Machine-learning estimates, not calculations

Crystal	Theory	Remark	Work of separation [J m-2]
film of Sc (0001) on LaScO<sub>3</sub> (001)	ML-estimated r²SCAN+rVV10	this method failed a lab check: a work of adhesion's change between two substrates	2.15